Surrogate-model predictions

formula, symmetry, system, method, "energy lowering upon pairing, Sn_Hf(0) + Ni_i(+2) → Sn_Hf–Ni_i(+2) [eV]"
monoclinic HfO2, P21/c, "complex of Sn at a Hf site and an extra, interstitial Ni atom", ML-HSE06, 0.18